amorphous Y64La36 oxynitride with 55% N
functional: ML-r2SCAN+rVV10
remark: a learned potential made the glass
formation energy: -2.45 eV/atom

PaOsGe (space group Pnma)
functional: ML-r²SCAN
shear modulus: 55 GPa

Na2BeTiO4 (space group Pc), (010) surface
functional: ML-r2SCAN+rVV10
ionization potential: 5.74 eV

non-crystalline Ti0.56Si0.44O2
functional: an ML model of a learned potential
density: 3.10 g/cm³

VMo3O11F (space group P1, #1)
functional: ML-r2SCAN+U
estimated band gap: 2.10 eV

As2Se2S (space group P2_1/c, #14), (100)-oriented surface, from the bulk band edges
functional: ML-HSE06
ionization potential: 5.74 eV

HfAlPd2 (space group P4/mmm, #123)
functional: ML-r²SCAN
formation energy: -0.77 eV per atom

Ag(001) on Ta2Si(101) (CuAl2 structure)
functional: ML-r2SCAN+rVV10
remark: this method failed a lab check
work of separation: 2.68 J/m²

TaOsAu (space group Imma, #74)
functional: ML-r²SCAN
plasma frequency: 3.70 eV

Hf17Si4MoO44 (space group Pmn2_1, #31)
functional: ML-HSE06 with spin-orbit coupling where it matters, over all directions
mean electron effective mass: 7.0 electron masses

Mn (space group P4_132, #213), isolated Fe impurity
functional: ML-r²SCAN
heat of solution from its element: -0.06 eV

Lu3Pb deposited on a-ZrO2
functional: ML-r²SCAN
remark: a learned potential made the glass
unrelaxed work of separation: 4.03 J/m²

Pd2AgAu2 (space group Cmmm, #65)
functional: ML-r²SCAN
formation energy: -0.08 eV per atom

Li4TaH9 (space group R3, #146), calculated at 300 K
functional: ML-r²SCAN
isotopically pure lattice thermal conductivity: 3.01 W/(m K)

non-crystalline Ti0.46Ta0.44Zr0.1O2.22
functional: ML-r2SCAN+rVV10
remark: a learned potential made the glass
Young's modulus: 106 GPa

amorphous Zn72Mg19Sn9 oxide
functional: ML-r²SCAN
remark: a learned potential made the glass
static dielectric constant: 12.2

MgPd2Sb (space group Fm-3m)
functional: ML-r2SCAN+rVV10
estimated band gap: 0.00 eV

Ni5Pd10Ti2 (space group I4/m, #87)
functional: ML-r²SCAN
formation energy: -0.27 eV per atom

LuTa3O9 (space group P21/m), interstitial Ag
functional: an ML model of the study of a defect (r2SCAN, against HSE06's band edges)
remark: further charges may be stable
defect's formation energy in mid-gap, under the growth that favours it: 1.02 eV

Cu2ZnGeSe2Te2 (space group Pmn21), (010) surface
functional: an ML model of the study of adsorption in HSE06 (starting from r2SCAN's structures)
adsorption energy of H by HSE06: 1.11 eV

ordered AlGe0.5Si0.5Te3 (space group P-1, #2), (010)-oriented surface
functional: ML-RPBE
adsorption energy of H by RPBE: 0.72 eV

AgSb2As (space group P4mm, #99)
functional: ML-HSE06
estimated band gap: 0.00 eV

non-crystalline Si0.66Ca0.17Ba0.17O1.66
functional: ML-r2SCAN with HSE06's shift
remark: a learned potential made the glass; this method failed a lab check
estimated Tauc gap: 6.38 eV

ScRu contact to H-terminated diamond (111)
functional: ML-r²SCAN
interface energy: 0.36 J/m²